A fitted model's guesses for known or invented materials (not simulated directly).

an ML model of a dielectric-dependent hybrid+SOC predicts that BaSn$_{x}$Ge$_{1-x}$O$_{3}$ (x = 0.75)/LaSc$_{x}$In$_{1-x}$O$_{3}$ (x = 0.75), pseudomorphic on GdScO$_{3}$(001) (remark: this method failed a lab check) has a CBM of the second layer relative to the first layer of 3.9 eV.